Machine-learning estimates, not calculations

When the P_Si-Fe_i complex in 4H-silicon carbide is calculated with estimated HSE (remark: shallow levels aren't counted), the transition level above valence band (+2/+1) is 1.54 eV.

When Hf on O's site next to interstitial Li in monoclinic HfO2 in P21/c is calculated with ML-estimated HSE (remark: shallow levels aren't counted), the transition level above valence band (+1/0) is 4.53 eV.

When the Na_Al-Ta_Al complex in wurtzite aluminum nitride in P6_3mc is calculated with surrogate HSE (remark: shallow levels aren't counted), the transition level above valence band (+2/+1) is 0.35 eV.